A (101̄1)-oriented surface of bismuth tribromide (No. 148) (from the bulk band edges) was studied in ML-r2SCAN+rVV10, where its ionization energy equals 7.27 eV.

A (100)-oriented surface of cuprous bromide (No. 216) (from the bulk band edges) was studied in ML-DFT-r2SCAN, where its ionization energy equals 5.05 eV.